Neither calculated nor measured, every value below is a machine-learned model's estimate of what the named method would find. Some random noise has been added.

For a system consisting of the Sb (0001)/Si-terminated W5Si3-type W<sub>5</sub>Si<sub>3</sub> (110) boundary decorated with an amount of Cl equivalent to 1.25 ML (remark: not checked against measurements), the ML-estimated r2SCAN meta-GGA relaxed work of separation is 0.15 J/m2.
Question: For Al (001)/rock salt-type HfC (110) with a sheet density of 7.7e14 N atoms per cm² between film and substrate (remark: this method has passed no lab check, and failed one on pairs that react), what is the film-substrate work of separation (including relaxation, with the impurity remaining on the surface where it is more stable) in ML-estimated r2SCAN+rVV10? Answer: 3.1 J/m2.
For the relaxed work of adhesion for NiAl (110) deposited over 0.58 ML of Cl on C49-type HfSi<sub>2</sub> (101) (remark: this method has passed no lab check, and failed one on pairs that react), the ML-estimated r2SCAN+rVV10 value is 0.9 J/m2.
For a system consisting of Ta (110) on Ti-terminated 211 MAX-type Ti<sub>2</sub>AlN (0001) with N at an areal density of 5.2 nm^-2 trapped beneath the film (remark: this method has passed no lab check, and failed one on pairs that react), the ML-estimated r2SCAN+rVV10 interfacial work of separation is 5.29 J/m2.
The predicted work of adhesion (energy per area to part the interface into relaxed surfaces, leaving the impurity where the energy is lower) for RuAl (110) bonded to rutile-type IrO<sub>2</sub> (110) with an amount of F equivalent to 0.60 ML in between (remark: not checked against measurements), using ML-estimated r2SCAN meta-GGA, is 1.24 J/m2.
For the NiAl (110)/TiO2-terminated cubic perovskite-type SrTiO<sub>3</sub> (001) junction incorporating 0.38 ML of Cl (remark: not checked against measurements), the relaxed adhesion energy (work per area to split the interface, minimized over which surface keeps the impurity) at the ML-estimated r2SCAN meta-GGA level of theory is 0.5 J/m2.
The ML-estimated r2SCAN meta-GGA result for the relaxed film-substrate work of separation of Pt (111) on rutile-type RuO<sub>2</sub> (110) with Cr at an areal density of 6.4 nm^-2 between them (remark: not checked against measurements) is 1.9 J/m2.
Applied to the Pt (001)/rutile-type RuO<sub>2</sub> (110) interface with 9.2 atoms/nm² of Mn (remark: not checked against measurements), ML-estimated r2SCAN meta-GGA gives the relaxed adhesion energy (work per area to split the interface, minimized over which surface keeps the impurity) as about 3.2 J/m2.
The ML-estimated r2SCAN+rVV10 prediction for the work of separation (relaxed separated slabs minus the joined interface, per unit area, with the impurity on its preferred side) of Mo (110) in contact with X1 oxyorthosilicate-type La<sub>2</sub>SiO<sub>5</sub> (100) across an interface containing S at an areal density of 8.6 nm^-2 (remark: this method failed a lab check: a work of adhesion's change between two substrates) is 0.7 J/m2.
Density functional theory with ML-estimated r2SCAN+rVV10 puts the relaxed separation work (lower of the values for leaving the impurity on the film or on the substrate) for NiAl (110) in contact with antifluorite-type Li<sub>2</sub>O (110) across an interface containing Cl impurities at 5.7e14 cm⁻² (remark: this method failed a lab check: a work of adhesion's change between two substrates) at 0.57 J/m2.
For rock salt-type CaO (001) coated with Fe (110), with 3.5 atoms of Cr per square nanometre at the boundary (remark: this method failed a lab check: a work of adhesion's change between two substrates), ML-estimated r2SCAN+rVV10 gives the relaxed separation work as about 1.5 J/m2.
For Pd (111) in contact with HfO<sub>2</sub> (210) (polar orthorhombic hafnia type) across an interface containing B at an areal density of 2.6 nm^-2 (remark: not checked against measurements), the relaxed separation energy per unit area at the ML-estimated r2SCAN meta-GGA level of theory is 0.99 J/m2.
The value we adopt for the ML-estimated r2SCAN meta-GGA work of separation (relaxed separated slabs minus the joined interface, per unit area, with the impurity on its preferred side) of a layer of La (111) on a substrate of CrB-type TaB (111) with N impurities at 1.2e15 cm⁻² sandwiched between them (remark: not checked against measurements) is about 2.4 J/m2.
Modelling the Ta (110)-on-scheelite-type LiYF<sub>4</sub> (101) interface carrying an amount of B equivalent to 1.00 ML (remark: this method failed a lab check: a work of adhesion's change between two substrates) with ML-estimated r2SCAN+rVV10, one finds that the film-substrate work of separation (including relaxation, with the impurity remaining on the surface where it is more stable) is about 0.4 J/m2.
For the work of separation of the Al (001)/aluminium diboride-type MgB<sub>2</sub> (10-11) boundary decorated with Cl at a coverage of 1.12 ML (remark: this method has passed no lab check, and failed one on pairs that react), ML-estimated r2SCAN+rVV10 yields 2.3 J/m2.
The short answer is that the ML-estimated r2SCAN+rVV10 separation energy per unit area (after relaxation, impurity kept on the side that minimizes the energy) for CuAu (101) deposited over H at an areal density of 2.4 nm^-2 on SiC (10-10) (4H type) (remark: this method failed its lab check) is 1.72 J/m2.
